# ML estimates for possibly hypothetical materials

cubic mercury sulfide (HgS) [F-43m, #216], F dopant on a S site (FS); ML-DFT-HSE06 (remark: further charges may be stable); donor level (+/0) above Ev 0.39 eV